formula  symmetry  case  functional  site-exchange energy for two neighboring atoms [eV]
Na2ZnO2  Ibam  Na and Zn on each other's sites, charge: 0  ML-r2SCAN meta-GGA  1.32
La2YPt4Ge3  No. 115  La_Ge–Ge_La double antisite, charge: 0  ML-r2SCAN meta-GGA  2.40